Predictions of a model fitted to DFT for materials that may not exist.

formula; symmetry; functional; CBM effective mass [m_0]
Cs4InCl5; I4; ML-r2SCAN+rVV10; 0.92